Throughout this document, values are a machine-learned model's estimates of what the named functional would produce, not calculations or measurements. Some random noise has been added.

ML-r2SCAN+rVV10 puts the relaxed interfacial work of separation for an overlayer of nickel monoaluminide (110) on VSi-ended trivanadium silicide (001) with 3.8 atoms/nm² of N at the buried interface (remark: this method has passed no lab check, and failed one on pairs that react) at 3.3 J m-2.
We consider an overlayer of silver (111) on B-ended titanium diboride (0001) with H at 12.6 atoms per nm² at the buried interface (remark: this method has passed no lab check, and failed one on pairs that react), for which the ML-r2SCAN+rVV10 interfacial work of separation is 1.0 J m-2.
The ML-r2SCAN+rVV10 result for the relaxed film-substrate work of separation of magnesium (0001) bonded to titanium monoboride (101) with a sheet density of 7.8e14 H atoms per cm² in between (remark: this method has passed no lab check, and failed one on pairs that react) is 1.48 J m-2.
If you need the overall cluster binding energy (all species neutral, positive when more stable than the fully separated parts) for a vacancy whose nearest neighbours include one As and two Sb in diamond-cubic germanium (Fd-3m), ML-HSE06 gives about 4.6 eV.
Within ML-r²SCAN, the bulk-to-interface segregation energy for the HfGe (FeB type)/silicon (001) heterointerface hosting one Sc atom in an interstitial position (remark: an idealized interface) comes to -3.41 eV.
The stepwise interstitial binding energy obtained with ML-HSE06 for a vacancy with one N on neighbouring lattice sites in diamond cubic Si (Fd-3m) after capturing the F interstitial (remark: all defects neutral) is 2.93 eV.
